Estimated by a model fitted to DFT

1. hexagonal NbAu2(10-10) on a tetragonal NbTe4(111) substrate: surrogate r2SCAN+rVV10 W_sep 2.88 J m⁻²
2. brownmillerite-type Ca2Al2O5(010) on an orthorhombic YAlO3(001) substrate: surrogate r2SCAN+rVV10 W_sep 3.04 J m⁻²
3. Na(110) on corundum-structured Al2O3(01−12): surrogate r2SCAN+rVV10 (remark: this method failed a lab check: a work of adhesion's change between two substrates) W_sep 0.66 J m⁻²
4. cubic BN(110) on a hexagonal CdSe(11-20) substrate: surrogate r2SCAN+rVV10 W_sep 0.3 J m⁻²
5. Im-3m W(111) on Fm-3m NaF(100): surrogate r2SCAN+rVV10 (remark: this method failed a lab check: work of separation) W_sep 0.55 J m⁻²
6. TaN(11-20) (P-62m) on a NaCl-type NdTe(100) substrate: surrogate r2SCAN+rVV10 W_sep 1.71 J m⁻²
7. hexagonal Pt2Ge(11-21) on a tetragonal BaCu2O2(100) substrate: surrogate r2SCAN+rVV10 (remark: this method failed a lab check: work of separation) W_sep 1.3 J m⁻²
8. P63/mmc TaS2(0001) on I-42d CuGaSe2(103): surrogate r2SCAN+rVV10 (remark: this method failed a lab check: work of separation) W_sep 0.38 J m⁻²